# Neural-network predictions for materials that may not exist (not simulated directly)

[ML-r2SCAN] a-ZrFeB (atomic ratio Zr:Fe:B = 46:34:20) (remark: a learned potential made the glass): formation energy = -0.07 eV/atom
[ML-HSE06] K₄Mo₂O₆S₂·3H₂O(101̄) (C2/c), from the bulk band edges: ionization energy = 6.36 eV
[ML-r2SCAN] Ca₂Nb₂O₇ (Pna2₁): electronic permittivity = 4.62
[ML-r²SCAN+rVV10] La₂Si₃O₉ (C2/m): estimated band gap = 4.95 eV
[ML-r2SCAN] ScGa₇O₁₂(110) (P4̄2₁c): surface energy = 1.16 J/m2
[ML-r²SCAN+rVV10 with HSE06 band edges] 1L BiOI supported on Ir(110) (remark: this method failed a lab check): electron barrier = -0.45 eV
[ML-HSE06] Gd₂AlAuO₆ (P2₁/c): estimated band gap = 3.45 eV
[ML-HSE06] melt-quenched amorphous GaTeS (atomic ratio Ga:Te:S = 28:46:26) (remark: a learned potential made the glass): estimated gap without tail states = 1.57 eV
[ML-r²SCAN with HSE06 band edges] AlAs(001) covered by TiPt₈ (remark: this method failed a lab check): electron barrier = 0.94 eV
[ML-HSE06 with spin–orbit coupling] interface of Hg₀.₂₅Zn₀.₇₅S₀.₅₆₂₅Se₀.₄₃₇₅ with ZnSe (substrate: GaAs(001)) (remark: this method failed a lab check): electron barrier from the first layer into the second = 0.57 eV
[ML-r2SCAN] stack with a mixed oxide of magnesium (50%) and lutetium (50%) between amorphous SiO₂ and amorphous HfO₂ (remark: a learned potential made the glass; this method failed a lab check; the HfO2 is largely crystalline): threshold shift = -0.283 V
[ML-r2SCAN] FeSnSb(101) (P4/mbm): work function = 4.42 eV
[ML-r²SCAN+rVV10] 1L PdSe₂ supported on Pt(100): unrelaxed work of separation = 2.27 J/m²
[ML-r²SCAN on a learned potential's paths] Sc₂HfC₂O (P3̄m1), interstitial scandium (Scᵢ) diffusion, path: the easiest: migration barrier = 1.62 eV
[ML-r²SCAN+rVV10 with HSE06 band edges] NaCl(100)/monoclinic BiVO₄(110) interface: valence offset (film less substrate) = -0.73 eV
[ML-r²SCAN+rVV10 with HSE06 band edges] 1L MoSSe (Se side down) supported on Pb(111) (remark: this method failed a lab check): electron barrier = 0.60 eV